Ag(111) contact to h-BN monolayer | ML-r2SCAN+rVV10 with HSE06 band edges (remark: this method failed a lab check) | ΦBn 2.7 eV
InO3Rh [Pnma] | ML-r2SCAN | effective mass of holes 2.3 m_0
HMn2O3V [P4/nmm] | ML-r2SCAN | CBM effective mass 1.0 m_0
amorphous Si81Sr19 oxynitride with 37% N | ML-HSE06 (remark: a learned potential made the glass) | predicted band gap Eg including band-tail states 4.3 eV
CrZr2 (010) surface [Pnma] | ML-r2SCAN | surface energy per unit area 1.7 J/m2
CuOSeY [P4/nmm], niobium-on-oxygen substitution | ML-DD-RSH-CAM (remark: further charges may be stable) | acceptor ionization energy (0/-) 1.8 eV
orthorhombic Ca2Sn, copper-on-calcium substitution | ML-HSE06 (remark: further charges may be stable) | trap level Et − Ev (+/0) 0.0 eV
FePV2 (201) surface [P42/mmc] | ML-r2SCAN | work function φ 4.2 eV
Li2Ni2Sn [I4/mmm] | ML-r2SCAN | shear modulus G 34 GPa
amorphous Sc1O1.29N0.14 on GaN | ML-r2SCAN with hybrid band edges (remark: a learned potential made the glass; this method failed a lab check) | conduction-edge offset (Sc1O1.29N0.14 relative to GaN) 1.5 eV
GeO6TiV [P42nm] | ML-r2SCAN+U | enthalpy of formation -2.6 eV per atom
HfS3(001)/Te4O9(0001) interface | ML-r2SCAN+rVV10 with HSE06 band edges | valence band offset Ev(HfS3) − Ev(Te4O9) 0.8 eV
maslovite (BiPtTe), (100)-oriented surface | ML-RPBE | DFT-RPBE adsorption energy E_ads of H 0.0 eV
AuFe2Si2 (0001) surface [P-3m1] | ML-r2SCAN | work function φ 4.7 eV
melt-quenched amorphous Al0.5Hf0.34La0.16O1.67 | ML-r2SCAN with HSE06's shift (remark: a learned potential made the glass; this method failed a lab check) | predicted Tauc gap energy ET 5.9 eV
W7Al [P-43m] | ML-r2SCAN (remark: without LO-TO splitting) | maximum zone-center phonon frequency (no LO-TO splitting) 309 cm⁻¹
N2NaTa [R3], tungsten-on-tantalum substitution | ML-HSE06 (remark: further charges may be stable) | trap level Et − Ev (+/0) 2.6 eV
ReNb2W3 [P4/mmm] | ML-r2SCAN | intraband plasma frequency 6.6 eV
S-terminated Ti2SC(0001) (211 MAX structure)–Sr(111) interface | ML-r2SCAN+rVV10 (remark: this method failed a lab check) | work of separation (WoS) 2.3 J/m2
amorphous Sb52Ge4Te44 | ML-r2SCAN (remark: a learned potential made the glass) | DC dielectric constant 42
GeMnO6Te [P6322] | ML-r2SCAN+U | predicted band gap 2.1 eV
AsS3Tl3 [R3m], tellurium-on-sulfur substitution, in the growth that favours it most | ML-r2SCAN+rVV10 with HSE06 band edges (remark: further charges may be stable) | formation energy (EF = Eg/2) 0.2 eV
CdLi2Pb (100) surface [F-43m] | ML-r2SCAN | work function φ 3.5 eV
AsLiMgO4 [I-4] | ML-r2SCAN | predicted band gap 4.9 eV
melt-quenched amorphous Si0.6Ca0.21B0.19O1.695 | ML-r2SCAN+rVV10 (remark: a learned potential made the glass) | volumetric mass density 2.4 g/cm^3
Cu3O4Sr [P4/mmm] | ML-r2SCAN+U | enthalpy of formation -1.3 eV per atom
crystalline NbRu on amorphous HfSiO4 with 4.5 O/nm² between them | ML-r2SCAN (remark: a learned potential made the glass; this method failed a lab check) | Φm,eff 4.7 eV
Cs5InTe4 [P-42m], In on Te's site | ML-HSE06 (remark: further charges may be stable) | trap level Et − Ev (+/0) 1.2 eV
AsFeP (011) surface [P21/c] | ML-r2SCAN | surface energy per unit area 1.5 J/m2
As6Ba2Pb2S13Si9 [P-1], neutral sulfur vacancy, S-rich | ML-r2SCAN | formation energy E_f 2.2 eV
stack of two Nb monolayers | ML-r2SCAN+rVV10 (remark: this method failed a lab check) | interlayer separation energy 0.40 J/m2
bilayer VSiTe3 | ML-r2SCAN+rVV10 (remark: this method failed a lab check) | interlayer separation energy 0.29 J/m2